formula  space group  system  functional  remark  result
Cd5OS4  P-4m2  O migration by the vacancy mechanism, charge: -2, path: the easiest  ML-r²SCAN+U on a learned potential's paths  -  migration energy ΔE$_m$ 1.65 eV
Co in Pt at 650 K  -  -  ML-r²SCAN  -  free energy of grain boundary segregation 0.05 eV
P63/mmc Zr(0001) on R-3m TlBiTe2(01-12), fit 3  -  -  ML-r²SCAN+rVV10 with HSE06 band edges  this method failed a lab check  electron barrier height -0.12 eV
a-Ga$_{12}$Ag$_{23}$Te$_{65}$  -  -  ML-r²SCAN+rVV10  a learned potential made the glass  density (d) 6.47 g/cm^3
orthorhombic Cr$_3$C$_2$(001)/fcc Al(110) interface  -  -  ML-r²SCAN+rVV10  this method failed a lab check  separation work 3.57 J/m^2
Zn3In10Ga13Sn5  R-3m  (01-15) surface  ML-r²SCAN  -  surface energy σ 0.47 J/m^2
hexagonal Ti$_3$N  P6$_3$22  (0001) slab  ML-r²SCAN  -  workfunction 4.59 eV
rhombohedral Ta$_2$Te$_2$O$_{11}$  R-3m  point defect V$_\text{O}^{×}$, O-rich limit  ML-r²SCAN+rVV10  -  formation enthalpy 2.31 eV
orthorhombic Ti$_2$HfN$_3$  Immm  -  ML-r²SCAN  -  formation energy from the elements -1.90 eV per atom
monoclinic PtCu$_2$Gd$_2$Ba$_3$O$_{10}$  C2/m  evaluated at temperature T = 300 K  ML-r²SCAN  -  isotopically pure lattice thermal conductivity 3.6 W/(m K)
amorphous Nd$_2$O$_3$ on top of GaAs  -  -  ML-r²SCAN with hybrid band edges  a learned potential made the glass; this method failed a lab check; 4f levels left out  electron injection barrier 1.67 eV
Sc2TiPt9  P4/mmm  (110) surface  ML-r²SCAN  -  workfunction 4.57 eV
ThTe2  P-3m1  (0001) surface  ML-r²SCAN  -  VBM depth below vacuum 6.08 eV
a-Ge$_{36}$Ga$_{17}$Se$_{47}$  -  -  an ML model of a learned potential  -  mass per unit volume 4.73 g/cm^3
U3Ti6As10  P1  -  ML-r²SCAN  -  formation energy from the elements -1.03 eV per atom
monoclinic Ag$_2$CuPd$_6$  C2/m  -  ML-r²SCAN  -  plasma frequency ω$_p$ 4.43 eV
amorphous 34.2Al$_2$O$_3$–65.8ZnO (mol%)  -  -  ML-r²SCAN with HSE06's shift  a learned potential made the glass; this method failed a lab check  estimated optical band gap (Tauc) 3.56 eV
monoclinic Ir$_2$Sr$_2$Si$_2$B  C2/m  -  ML-r²SCAN  -  compression modulus 75 GPa
monoclinic InCr$_6$Tl$_3$O$_{24}$  P2$_1$  -  ML-r²SCAN  -  ε$_{inf}$ 3.91
β-TeO$_3$(01-12) grown on rhombohedral BaSiF$_6$(11-20)  -  -  ML-r²SCAN+rVV10 with HSE06 band edges  -  valence band offset ΔE$_v$ (positive if lower in BaSiF$_6$) 0.45 eV
a-Si$_{0.85}$Mg$_{0.12}$B$_{0.03}$O$_{1.156}$N$_{0.472}$  -  -  ML-r²SCAN+rVV10  a learned potential made the glass  density (d) 2.58 g/cm^3
In0.125Al0.8125Ga0.0625Sb/In0.1875Al0.375Ga0.4375P on InP(001)  -  -  ML-HSE06+SOC  this method failed a lab check  conduction band offset ΔE$_c$ (positive if lower in In$_{0.125}$Al$_{0.8125}$Ga$_{0.0625}$Sb) -0.33 eV
defect chalcopyrite zinc aluminum telluride  -  point defect Si$_\text{Al}$  ML-DD-RSH-CAM  further charges may be stable  ε(+1/0) − E$_v$ 1.84 eV
triclinic ordered Bi$_2$Se$_{0.75}$S$_{2.25}$  P-1  -  ML-HSE06+D3  -  static k value 79
orthorhombic V$_3$Li$_3$Se$_2$S$_4$  Pmma  vanadium vacancy diffusion, path: the easiest  ML-r²SCAN+rVV10 on a learned potential's paths  -  migration energy ΔE$_m$ 1.55 eV
monoclinic Y$_8$Si$_7$CO$_{28}$  Cm  -  ML-r²SCAN  -  effective mass of holes 9.4 m_e
a-As$_{35}$Sb$_6$S$_{59}$  -  -  ML-r²SCAN+rVV10  a learned potential made the glass  Young modulus 15.3 GPa
hexagonal AgCu$_2$Ge  P6$_3$/mmc  (10-12) slab  ML-BEEF-vdW, on RPBE's structures  -  E$_{ads}$(H) from BEEF-vdW 0.06 eV
CuZn on InAlAs2(110)  -  -  ML-r²SCAN  -  interface energy per unit area 0.94 J/m^2
rhombohedral barium hexafluorogermanate (BaGeF$_6$)  R-3  -  ML-HSE  -  estimated VBM–CBM gap 8.91 eV
monoclinic nickel metavanadate (NiV$_2$O$_6$)  C2/m  evaluated at temperature T = 300 K  ML-r²SCAN  -  isotopically pure lattice thermal conductivity 5.0 W/(m K)
monoclinic Pb$_5$PtAg$_2$Sr$_2$  Pm  (010) slab  ML-r²SCAN  -  surface energy σ 0.54 J/m^2